Estimates, from a fitted model

# ML-estimated band gap [electron-volts]; ML-estimated total thermal conductivity [W/(m K)]
BaLiLaS3 3.15 1.38
V4Fe0.16Cr1.84O13 2.21 3.80
S0.01Ir0.99Si3As3 1.26 8.7
N5ZnP 4.58 4.43
ScGaB1.77Fe0.23O6 3.47 8.0
In0.2La0.8BN2 (P-1, no. 2) 2.98 3.64
Eu0.9Sr0.1Mg2Sb2 0.83 3.30
EuZnGeSe4 2.15 1.17
Dy0.1ZnPr0.9AsO 1.75 2.46
MgSe0.2Te0.8 3.33 3.89
Ga0.97Hg0.03Sb0.99Te0.01 0.64 11.2
Cs3V9(TeO8)4 2.42 1.28
Mg2TaN3 2.44 5.4
K2NbCu0.9Ag0.1Se4 2.19 0.93
TeTiSe0.3O3.7 2.92 1.15
K4Zn9Ga6Se20 2.59 1.24
Cr0.5Fe0.5Se 0.90 2.78
Ba2SAs (R-3m, no. 166) 1.06 1.21
Ga1.3Cu0.7S2.5 2.00 3.27
KP2NF4 6.44 1.25
Al10B12Ca8O41 6.66 4.61
NaBe4P3 1.68 9.2
zirconium tetraiodide 2.38 0.75
LiTa4Nb3O12 0.66 3.37